YGaO3/CaTiO3 heterojunction grown on CaTiO3(001) by an ML model of a dielectric-dependent hybrid + SOC (remark: this method failed a lab check) → hole barrier from YGaO3 into CaTiO3 -0.21 eV
Ba8 Ga3 P1 Te4 (space group P21) by ML-r2SCAN+rVV10 → bulk modulus K 29.1 GPa
Cs1 Se3 Ti1 Tl1 (11-1) (space group C2/m) by ML-DFT-r2SCAN → γ_surf 0.12 J/m²
BaO (100) [Fm-3m] on ScB12 (110) [Fm-3m] by ML-r2SCAN+rVV10 (remark: this method failed a lab check) → ideal work of separation (W_sep) 1.97 J/m²
TaC on AlSb(110) by ML-DFT-r2SCAN → interfacial energy per unit area (γ_int) 1.48 J/m²
Cu1 Pt5 Ti6 (space group C2/m), Pt_i migration, path: the easiest by ML-r2SCAN on a learned potential's paths → activation barrier for hopping 0.68 eV
2L-LuCl3 by ML-r2SCAN+rVV10 (remark: this method failed a lab check) → work of adhesion (Wad) 0.169 J/m²
Ag2 Cd1 S4 Si1 (space group I-4), Ag on the Cd site (AgCd) by ML-r2SCAN with HSE06 band edges (remark: further charges may be stable) → (0/-1) charge transition level above the VBM 0.57 eV
ordered Mg0.75Zn0.25S (space group P-43m), S self-interstitial (S_i) by ML-DFT-HSE06 (remark: further charges may be stable) → (+1/0) charge transition level above the VBM 0.56 eV
Hf2Pd on a ZnS (001) substrate by ML-DFT-r2SCAN → interfacial energy per unit area (γ_int) -0.11 J/m²
In0.5Ga0.5As/CdS on InP(001) by ML-HSE06 + SOC (remark: this method failed a lab check) → hole barrier from In0.5Ga0.5As into CdS 1.36 eV
Hf1 Ir2 Sb1 Sn1 (space group P4mm) by ML-DFT-r2SCAN → estimated E_gap 0.00 eV
In0.3125Al0.1875Ga0.5As0.3125Sb0.6875/InAlP (In fraction 0.5) heterojunction grown on GaP0.625Sb0.375(001) by ML-HSE06 + SOC (remark: this method failed a lab check) → hole barrier from In0.3125Al0.1875Ga0.5As0.3125Sb0.6875 into In0.5Al0.5P 1.58 eV
a-SiO2/a-HfO2 heterostructure with a ternary oxide interlayer of 75 cation% Pr and 25 cation% Ho by ML-DFT-r2SCAN (remark: a learned potential made the glass; this method failed a lab check; the HfO2 is largely crystalline) → threshold-voltage change (ΔVTH) -0.552 V
2L-LiGa6N6H4O2 by ML-r2SCAN+rVV10 (remark: this method failed a lab check) → work of adhesion (Wad) 0.396 J/m²
In0.0625Al0.9375As0.8125P0.1875/Al0.25Ga0.75As0.375P0.625 heterojunction grown on GaAs(001) by ML-HSE06 + SOC (remark: this method failed a lab check) → hole barrier from In0.0625Al0.9375As0.8125P0.1875 into Al0.25Ga0.75As0.375P0.625 -0.27 eV
amorphous Cu88Pb12 oxide by ML-r2SCAN+rVV10 (remark: a learned potential made the glass) → energy of formation -1.05 eV/atom
non-crystalline Sb22Te8Se39S31 by ML-r2SCAN+D3 (remark: a learned potential made the glass) → ΔEf -0.04 eV/atom
Ga2 Ti8 W1 (space group C2/m) by ML-DFT-r2SCAN → plasma energy 1.55 eV
non-crystalline 32.5Al2O3-33.1MgO-19.9SrO-14.6SiO2 (mol%) by ML-DFT-r2SCAN (remark: a learned potential made the glass) → estimated bandgap with tail states 3.96 eV
Cs1 Nb1 S3 (space group Pnma), W substitutional on Nb (WNb) by ML-DD-RSH-CAM (remark: further charges may be stable) → (0/-1) charge transition level above the VBM 1.98 eV
a-Fe72B12Zr16 by ML-DFT-r2SCAN (remark: a learned potential made the glass) → dens. 7.27 g cm⁻³
S2 Sn1 (space group P63mc), Zn substitutional on Sn (ZnSn) by an ML model of the study of a defect (r2SCAN+rVV10, against HSE06's band edges) (remark: further charges may be stable) → mid-gap defect formation energy in the most favourable chemical-potential limit 1.80 eV
Bi2 Pd1 Sn6 (space group P-62m) by ML-r2SCAN, quasi-harmonic to first order → average linear CTE at room temperature (r2SCAN) 18.9 ppm/K